Machine-learning estimates, not calculations

When hexagonal AlTi4N3(0001)/cubic GaP(111)A is calculated with ML-estimated r2SCAN+rVV10 (remark: this method failed a lab check: work of separation), the work of separation is 3.1 J/m².

When hexagonal AlB2(10-11)/cubic Cr(110) is calculated with ML-estimated r2SCAN+rVV10, the work of separation is 4.4 J/m².

We ran ML-estimated r2SCAN+rVV10 on orthorhombic Bi2O2S(011)/tetragonal SrS2(100) and found that its work of separation is 0.7 J/m².

When hexagonal Cd(10-10)/orthorhombic RuAl2(111) is calculated with ML-estimated r2SCAN+rVV10 (remark: this method failed a lab check: work of separation), the work of separation is 1.9 J/m².